Surrogate-model predictions

[ML-predicted HSE06] ZnTe (F-43m), interstitial Ge, q = -2, zinc-blende: migration barrier = 0.92 eV
[ML-r2SCAN] La2O3, Zr on interstitial sites with charge +4, hexagonal: activation energy for migration = 1.79 eV
[ML-estimated r2SCAN] In2O3 (Ia-3), P_In–V_In pair with charge -1, bixbyite: migration barrier = 2.75 eV
[surrogate HSE06] silicon, Sb interstitial carrying total charge -1: long-range migration barrier = 0.98 eV
[estimated r2SCAN] Sc2O3 (Ia-3), vacancy-mediated iron diffusion, bixbyite, on Sc's site, paired with a vacancy of Sc, charge -4: long-range migration barrier = 2.2 eV
[ML-estimated r2SCAN] AlAs, O interstitial in charge state 0, zinc-blende: migration barrier = 2.06 eV
[ML-HSE06] Al2O3 (R-3c), interstitial W diffusion, corundum, charge 0: migration enthalpy = 2.59 eV
[ML-predicted r2SCAN] Si3N4 (P63/m), Mg_int in the 0 charge state, β-phase: migration barrier = 0.34 eV
[ML-estimated r2SCAN] polar orthorhombic HfO2, interstitially diffusing Au carrying total charge 0: migration energy = 1.31 eV
[ML-HSE06] zinc-blende ZnSe, S on the Se site paired with a Se vacancy, q = 0: long-range migration barrier = 2.26 eV
[surrogate HSE06] CdTe (F-43m), In migration by the interstitial mechanism, zinc-blende, charge +3: activation energy for migration = 1.04 eV
[surrogate r2SCAN] TiN, Cl_Ti with a neighbouring V_Ti, rock-salt: activation energy for migration = 3.81 eV